Rough figures, taken from calculations and perturbed at random.

[approximate hybrid DFT (HSE06)] The binding energy Eb for neutral pair from neutral constituents (energy released on pairing) for a vacancy of Ca next to interstitial H in CaF2 (Fm-3m) (remark: the host may rearrange around v_Ca(0)) is 6.17 eV.
We report the approximate r2SCAN with HSE06 band edges barrier height ΦBn for Ni2B deposited on GaAs(001) (remark: this method failed its lab check) as 0.7 eV.
The electron barrier from Si0.09375Ge0.90625 into In0.4375Al0.5625P for the Si1−xGex (x = 0.90625)–InxAl1−xP (x = 0.4375) heterointerface on Ge(110) (remark: this method failed a lab check: barrier for electrons), according to approximate HSE06 + spin-orbit coupling, is 0.3 eV.
For Al- or Ga-site Sc at the Al0.25Ga0.75N-on-GaN(0001) interface (2.85 x 10^14 cm^-2), we find the approximate DFT (r2SCAN) partition energy in Al0.25Ga0.75N relative to GaN to be 0.0 eV.
For a system consisting of the In dopant occupying Si site 1 in layer 3 of an amorphous Ti0.50(Si,Ge)0.50 contact to Si0.5Ge0.5 (3 Ge and 1 Si nearest neighbors, sample 4), the approximate HSE06 + spin-orbit coupling ΦBn shift is 0.36 eV.
The approximate DFT (r2SCAN) functional places the diffusion activation energy for migration of the Ru_Mo–Va_Mo pair in Mo at 4.1 eV.
Our approximate hybrid DFT (HSE06) estimate of the acceptor ionization energy (0/1-) for the Si_As-Va_B complex in c-BAs is 1.20 eV.
When the Lu_Hf-Ta_Hf complex in m-HfO2 is treated with approximate DFT (r2SCAN), the lowest energy found relative to the nearest-neighbour configuration for defects 4.54 Å apart in charge state 0 is about 0.03 eV.
The approximate DFT (r2SCAN) prediction for the upper-bound estimate of the three-dimensional migration energy barrier of interstitial C (C_i) diffusion in bulk 2H-WSe2 (P63/mmc, hexagonal, q = 0) is about 3.9 eV.
The short answer is that the approximate r2SCAN+rVV10 with HSE06 band edges hole barrier from PbFI into MoSi2N4 for MoSi2N4 on PbFI (remark: this method failed a lab check: barrier for holes) is -1.4 eV.
Turning to interstitial Ni (Ni_i) diffusion in zircon-type ZrSiO4 (I41/amd, tetragonal, q = 0), the approximate DFT (r2SCAN) migration energy along [0 0 1] amounts to about 0.45 eV.
What does approximate r2SCAN with HSE06 band edges give for the barrier height ΦBp of ZrRh3 deposited on AlGaN2(0001) (remark: this method failed its lab check)? 2.2 eV.
Q: What is the approximate HSE06 + spin-orbit coupling hole barrier from CdTe into MgTe for the CdTe–MgTe heterointerface on CdTe(001)? A: about 0.54 eV.
The predicted ΔE_seg (bulk reference) for the In dopant occupying Si site 1 in plane 1 of an amorphous Ti0.50Si0.50 contact to Si (1 Ti and 4 Si nearest neighbors, sample 10), using approximate HSE06 + spin-orbit coupling, is about -1.15 eV.
Going by approximate DFT (r2SCAN), the highest transition-state energy among solute hops for migration of the Cr_Ta–Va_Ta pair in bcc Ta (Im-3m, cubic) should be 1.39 eV.
